Estimates, from a fitted model

Columns: ML-estimated polycrystalline bulk modulus [GPa]; ML-estimated thermal conductivity [W/(m K)]; ML-estimated formation enthalpy [eV per atom]; ML-estimated atomic volume [Å³ per atom]
CaRu3Te2: 112, 8.0, -0.47, 19.5
TiCoNi (Fm-3m): 181, 12.8, -0.37, 12.5
BaCe0.91Y0.09O2.925: 107, 2.68, -3.53, 16.9
BMg8Sb4: 48.8, 2.43, -0.36, 23
EuO4Sb: 152, 6.2, -2.57, 13.0
Eu(BrO3)2: 36.3, 2.07, -0.92, 15.7
Na1.99Li0.01OsO4: 49.0, 2.81, -1.55, 12.1
O7TbW2: 75, 2.33, -2.66, 14.2